* rutile-structured SiO2 (110) with a Pt (111) overlayer: ML-r2SCAN+rVV10 with HSE06 band edges barrier height Φ_Bn 4.14 eV
* tetragonal Zn4Pt3Cd(1 0 0) slab (space group #123): ML-DFT (PBEsol) surface energy 1.36 J/m²
* Pd14InTc (space group Amm2): ML-DFT (r2SCAN) E_f -0.11 eV atom⁻¹
* orthorhombic Hf2ZnN3(1 3 0) slab (space group #71): ML-DFT (r2SCAN) work function Φ 2.62 eV
* amorphous As80Ta20 oxide: an ML model of a learned potential density (d) 4.37 g cm⁻³
* Ag2CdSnS4 (space group Pmn21), neutral Ag vacancy, Ag-rich: ML-DFT (r2SCAN) energy of formation 0.90 eV
* hexagonal disodium peroxide (Na2O2) (space group #187): ML-DFT (r2SCAN) electron band mass 0.62 m_0
* monoclinic NbAlOF4(2 0 -1) slab (space group #9): ML-r2SCAN+U VBM depth below vacuum 5.78 eV
* monoclinic yttrium orthoniobate (YNbO4) (space group #15), H_i center: ML-DD-RSH-CAM (remark: further charges may be stable) (0/1-) acceptor level above the valence band 5.08 eV
* orthorhombic In5PdCa6 (space group #71): ML-DFT (r2SCAN) shear modulus 20.8 GPa
* Si-terminated La2SiO5 (010) with an Al3Sc (111) overlayer: ML-r2SCAN+rVV10 (remark: this method failed a lab check) interfacial work of separation 0.96 J/m²
* YxBi1−xInO3 (x = 0.5)/KNbxSb1−xO3 (x = 0.25) interface, strained to KNb0.25Sb0.75O3 (001): an ML model of a dielectric-dependent hybrid + spin-orbit coupling (remark: this method failed a lab check) electron barrier from Y0.5Bi0.5InO3 into KNb0.25Sb0.75O3 -2.39 eV
* hexagonal InLi2 (space group #191): ML-DFT (r2SCAN) E_f -0.33 eV atom⁻¹
* KY9Ta4Ge3O30 (space group P-1): ML-DFT (r2SCAN) E_f -3.27 eV atom⁻¹
* triclinic Nb4Li3O12 (space group #1): ML-HSE06, on the structure from r2SCAN clamped-ion dielectric permittivity ε(∞) 4.78
* P63/mmc Co(0001) on Fdd2 Sr3P4(010): ML-r2SCAN+rVV10 with HSE06 band edges (remark: this method failed a lab check) barrier height Φ_Bn 0.56 eV
* monoclinic Am2Ca6Rb2TeS12 (space group #8): ML-r2SCAN+rVV10 predicted band gap 0.14 eV
* rhombohedral SnSiO3 (space group #148), Sn_Si center, defect formation energy minimized over growth conditions: ML-r2SCAN with HSE06 band edges (remark: further charges may be stable) defect formation energy at mid-gap 1.70 eV
* orthorhombic TlLaSr(1 0 1) slab (space group #62): ML-DFT (r2SCAN) work function Φ 2.81 eV
* YPt2/β-Ga2O3 (001) stack: ML-r2SCAN with HSE06 band edges (remark: this method failed a lab check) barrier height Φ_Bn 0.11 eV
* Rh2PtGe4 (space group C2/m), (001) surface: ML-DFT (r2SCAN) surface energy 1.18 J/m²
* tetragonal PdSe (110) deposited on monoclinic TiS3 (001): ML-r2SCAN+rVV10 with HSE06 band edges hole barrier from PdSe into TiS3 -0.13 eV
* single-layer ZrSe2 supported on Ag (111): ML-r2SCAN+rVV10 with HSE06 band edges (remark: this method failed a lab check) barrier height Φ_Bn 0.21 eV
* monoclinic Fe2P5O15 (space group #7): ML-r2SCAN+U (remark: without LO-TO splitting) highest optical phonon frequency at Γ 1326 cm⁻¹